# A fitted model's guesses for possibly hypothetical materials

Crystal; Space group; Method; Largest longitudinal component of the piezoelectric stress tensor in any direction [C m⁻²]
Zn3Be2O5; C2; ML-r2SCAN meta-GGA; 0.81
ordered Ga0.2In0.8P; Imm2; ML-r2SCAN meta-GGA; 0.04
BaCaZnN2; I4mm; ML-r2SCAN meta-GGA; 0.46
SnZnK2Te4; I-42m; ML-r2SCAN+rVV10 and r2SCAN; 0.11